Approximate values from a learned model for materials that may not exist (not first-principles results)

a-Fe75B16Zr9 / ML-r2SCAN (remark: a learned potential made the glass) / density (d) 7.31 g/cm3
non-crystalline Si0.41Ta0.33Sr0.26O1.05N0.57 / ML-HSE06 (remark: a learned potential made the glass) / predicted bandgap with tail states 3.61 eV
β-In0.5Ga1.5O3/β-Al1.5Ga0.5O3 on β-Ga2O3(010) / an ML model of a dielectric-dependent hybrid+SOC (remark: this method failed a lab check) / CBO (β-Al1.5Ga0.5O3 relative to β-In0.5Ga1.5O3) 1.95 eV
Sr2Al2Si3O11 [P212121], interstitial Sr, Δμ at the growth limit of lowest defect ΔH_f / ML-r²SCAN with HSE06 band edges (remark: further charges may be stable) / formation energy for E_F in the middle of the band gap 0.75 eV